Estimates from a network trained on simulations for real and hypothetical materials:

formula & symmetry & theory & remark & minimum lattice thermal conductivity [W/(m K)] \\
\hline
Ge$_{2}$MnZr & Immm & ML-DFT (r2SCAN) & probably metallic, and in good metals electrons carry most of the heat & 1.03 \\
Zr3Al & Pm-3n & ML-DFT (r2SCAN) & probably metallic, and in good metals electrons carry most of the heat & 0.83 \\
DyGePd & Pnma & ML-DFT (r2SCAN) & probably metallic, and in good metals electrons carry most of the heat & 0.696 \\
BeCu$_{2}$O$_{3}$ & Pmmn & ML-DFT (r2SCAN) & - & 1.50 \\
BaO$_{6}$TaV & P4$_{1}$22 & ML-DFT (r2SCAN) & - & 1.02 \\
Ba$_{3}$InLa & I4/m & ML-r2SCAN+rVV10 & probably metallic, and in good metals electrons carry most of the heat & 0.229 \\
B$_{10}$RuY$_{2}$ & P6$_{3}$/m & ML-DFT (r2SCAN) & probably metallic, and in good metals electrons carry most of the heat & 2.20 \\
CaHf8Pt4 & C2/m & ML-DFT (r2SCAN) & probably metallic, and in good metals electrons carry most of the heat & 0.548 \\
MgScNiCu & F-43m & ML-DFT (r2SCAN) & probably metallic, and in good metals electrons carry most of the heat & 1.00 \\
AgAl$_{4}$Ba$_{2}$Zn & Amm2 & ML-DFT (r2SCAN) & probably metallic, and in good metals electrons carry most of the heat & 0.586 \\
NiYZr$_{5}$ & P4/mmm & ML-DFT (r2SCAN) & probably metallic, and in good metals electrons carry most of the heat & 0.672 \\
PdRh2Ni & Imma & ML-DFT (r2SCAN) & probably metallic, and in good metals electrons carry most of the heat & 1.16 \\
La$_{2}$O$_{33}$Ta$_{12}$ & Cmmm & ML-DFT (r2SCAN) & - & 1.30 \\
Ba$_{2}$BiY$_{6}$ & P$\bar{3}$m1 & ML-DFT (r2SCAN) & probably metallic, and in good metals electrons carry most of the heat & 0.342 \\
Hf$_{4}$ScTa & C2/m & ML-DFT (r2SCAN) & probably metallic, and in good metals electrons carry most of the heat & 0.573 \\
Br$_{6}$Cl$_{2}$H$_{10}$HgO$_{2}$Se$_{10}$ & P$\bar{1}$ & ML-r2SCAN+rVV10 & - & 0.372 \\
Ba$_{6}$CuZn & P$\bar{3}$1c & ML-DFT (r2SCAN) & probably metallic, and in good metals electrons carry most of the heat & 0.205 \\
Na2MnZr2S6 & C2/m & ML-DFT (r2SCAN) & - & 0.742 \\
CCo$_{2}$SiSr$_{2}$ & P3m1 & ML-DFT (r2SCAN) & probably metallic, and in good metals electrons carry most of the heat & 0.800 \\
Cu$_{3}$H$_{22}$Mo$_{26}$N$_{8}$O$_{10}$ & P$\bar{1}$ & ML-r2SCAN+rVV10 & probably metallic, and in good metals electrons carry most of the heat & 1.49 \\
C$_{2}$MoPr$_{2}$ & P4$_{2}$/mnm & ML-DFT (r2SCAN) & probably metallic, and in good metals electrons carry most of the heat & 0.92 \\
Fe$_{5}$Pd$_{3}$ & Cmmm & ML-DFT (r2SCAN) & probably metallic, and in good metals electrons carry most of the heat & 0.97 \\
BaGe$_{2}$IrRh & I$\bar{4}$m2 & ML-DFT (r2SCAN) & probably metallic, and in good metals electrons carry most of the heat & 0.613 \\
CuO$_{16}$Sr$_{14}$Zn & R$\bar{3}$ & ML-DFT (r2SCAN) & - & 1.02 \\
AuBa$_{2}$Cu$_{4}$Ir$_{3}$ & P321 & ML-DFT (r2SCAN) & probably metallic, and in good metals electrons carry most of the heat & 0.546 \\
Gd$_{2}$In$_{3}$Ni$_{2}$ & Cmmm & ML-DFT (r2SCAN) & probably metallic, and in good metals electrons carry most of the heat & 0.556 \\
BaP$_{3}$ & P$\bar{1}$ & ML-DFT (r2SCAN) & - & 0.633 \\
BaFe$_{3}$ & P$\bar{4}$2$_{1}$m & ML-r2SCAN+rVV10 & - & 0.479 \\
NbAu2 & P4/mmm & ML-DFT (r2SCAN) & probably metallic, and in good metals electrons carry most of the heat & 0.613 \\
CaLaV4Si4 & P4/mmm & ML-DFT (r2SCAN) & probably metallic, and in good metals electrons carry most of the heat & 1.11 \\
GaS$_{8}$Ti$_{5}$ & C2/m & ML-DFT (r2SCAN) & probably metallic, and in good metals electrons carry most of the heat & 0.96 \\
CoLaMgTi & Cmc2$_{1}$ & ML-DFT (r2SCAN) & probably metallic, and in good metals electrons carry most of the heat & 0.639 \\